Rough figures, taken from calculations and perturbed at random

compound & symmetry & system & functional & remark & migration energy (Em) for three-dimensional transport [eV] \\
\hline
tetragonal zirconia & P4₂/nmc & Li diffusing interstitially, q = +1 & approximate r²SCAN & The r2SCAN search in the smaller supercell gave a path whose top lies 1.9 eV above this path's highest saddle in that same cell; r2SCAN's barrier changed by +1.64 eV from the smaller supercell to the larger, so it may not be converged in the cell's size; With this defect the whole of the smaller supercell can distort from the tetragonal structure, and fall in r2SCAN by 0.6 eV & 2.05 \\